Surrogate-model predictions

With ML-estimated r2SCAN+rVV10, we obtain for the Cmcm SrSn(010)/P6_222 NbGe2(10-10) interface an interface separation energy of 1.64 J/m². With ML-estimated r2SCAN+rVV10, we obtain for the Pm-3m ThRh3(110)/P4/mmm PdHg(111) interface an interface separation energy of 3.18 J/m².